Estimates, from a fitted model

Columns: ML-estimated band gap [electron volts]; ML-estimated elastic modulus E [gigapascals]
Te0.75Se0.25 (P3121): 0.62, 41.2
Li₂SbAsO₆: 4.6, 125
HfP2O3Cl8: 4.9, 18.4
K₁.₅₄Zn₀.₇Ti₇.₃O₁₆: 3.2, 161
CaZrO₀.₁₅S₂.₈₅: 2.2, 94
CaMn₂MgTeO₃: 2.3, 86
Eu₀.₉₄Ca₀.₀₆NbO₄: 4.4, 167
La₂.₇Pr₀.₃AsS₅Br₂: 2.8, 55
Gd0.1Sb0.9TeCo: 0.28, 143
AsRu(SeO₄)₂: 2.4, 76
Ba₂Tm₃Ta₃O₁₄: 4.2, 182
CdAg2(PSe3)2: 2.0, 36.3
Na₄K(SiSe₃)₂: 2.9, 28.6
RbSnF2Br: 3.6, 21.9
Rb₃TiO₄F₃: 3.6, 39.5
Cs₂Cd₃Se₄: 2.7, 29.3